1. SFeGe₂ (Pmc2₁): ML-r²SCAN largest spin magnetic moment in an atom-centered sphere 2.11 Bohr magnetons
2. Sr3FeC4 (C2/m): ML-r²SCAN largest spin magnetic moment in an atom-centered sphere 1.60 Bohr magnetons
3. Mn₂Nb₃Cr₄Pt₂₄ (Pc): ML-r²SCAN largest spin magnetic moment in an atom-centered sphere 3.93 Bohr magnetons
4. CrMg₆Ir (P4/mmm): ML-r²SCAN largest spin magnetic moment in an atom-centered sphere 3.62 Bohr magnetons
5. LiBa₃OsO₆ (R3̄c): ML-r²SCAN largest spin magnetic moment in an atom-centered sphere 1.35 Bohr magnetons
6. Ta₂V₂Co₄O₁₃ (Cmcm): ML-r²SCAN largest spin magnetic moment in an atom-centered sphere 2.55 Bohr magnetons
7. MnPd₃Ga₂ (Cmmm): ML-r²SCAN largest spin magnetic moment in an atom-centered sphere 4.13 Bohr magnetons
8. FeRu4ZnIn2 (P4/mmm): ML-r²SCAN largest spin magnetic moment in an atom-centered sphere 3.21 Bohr magnetons